Machine-learning estimates, not calculations

{"formula": "antifluorite Rh₂P (100) grown on C15 MgCu₂ (100)", "xc": "estimated r²SCAN+rVV10", "work of separation [J m⁻²]": 3.4}
{"formula": "Pm-3m HoMg(100) on I41/amd TaBO4(110)", "xc": "estimated r²SCAN+rVV10", "remark": "this method failed a lab check: work of separation", "work of separation [J m⁻²]": 2.3}
{"formula": "cubic Ge (110) grown on cubic Rb₂PtCl₆ (110)", "xc": "estimated r²SCAN+rVV10", "work of separation [J m⁻²]": 0.6}
{"formula": "CoAl (110) bonded to Nb₂O₅ (110) (B-type pentoxide structure)", "xc": "estimated r²SCAN+rVV10", "remark": "this method failed a lab check: a work of adhesion's change between two substrates", "work of separation [J m⁻²]": 1.2}
{"formula": "TaN (101̄0) (P6̄m2) grown on B2 YAg (110)", "xc": "estimated r²SCAN+rVV10", "work of separation [J m⁻²]": 2.4}
{"formula": "Fm-3m Cu(111) on R-3m Sr3P2O8(01-12)", "xc": "estimated r²SCAN+rVV10", "remark": "this method failed a lab check: work of separation", "work of separation [J m⁻²]": 0.7}
{"formula": "P6/mmm TaB2(0001) on R-3m SrSn2As2(0001)", "xc": "estimated r²SCAN+rVV10", "work of separation [J m⁻²]": 1.9}
{"formula": "D022 NbGa₃ (001) grown on PbFCl-type NdSF (001)", "xc": "estimated r²SCAN+rVV10", "remark": "this method failed a lab check: work of separation", "work of separation [J m⁻²]": 1.7}
{"formula": "Pnma IrSi(010) on Cmcm Y3Ge4(001)", "xc": "estimated r²SCAN+rVV10", "work of separation [J m⁻²]": 2.6}
{"formula": "L12 ThRh₃ (110) grown on hexagonal Hf₃Al₃C₅ (0001)", "xc": "estimated r²SCAN+rVV10", "work of separation [J m⁻²]": 4.5}
{"formula": "rhombohedral Ba₂PCl (0001) grown on trigonal SrMg₂N₂ (0001)", "xc": "estimated r²SCAN+rVV10", "work of separation [J m⁻²]": 0.3}
{"formula": "D03 Fe₃Si (100) grown on tetragonal Ta₂B (001)", "xc": "estimated r²SCAN+rVV10", "work of separation [J m⁻²]": 5.4}
{"formula": "fcc Ag (111) grown on A-type Nd₂O₃ (011̄1)", "xc": "estimated r²SCAN+rVV10", "remark": "this method failed a lab check: work of separation", "work of separation [J m⁻²]": 0.8}
{"formula": "P6/mmm ScB2(0001) on F-43m ZnTe(111)A", "xc": "estimated r²SCAN+rVV10", "remark": "this method failed a lab check: work of separation", "work of separation [J m⁻²]": 1.8}
{"formula": "P63/mmc Pt2B(0001) on Pnnm FeAs2(001)", "xc": "estimated r²SCAN+rVV10", "remark": "this method failed a lab check: work of separation", "work of separation [J m⁻²]": 3}
{"formula": "PuBr3-type DyCl₃ (001) grown on trigonal SrZn₂As₂ (0001)", "xc": "estimated r²SCAN+rVV10", "work of separation [J m⁻²]": 0.3}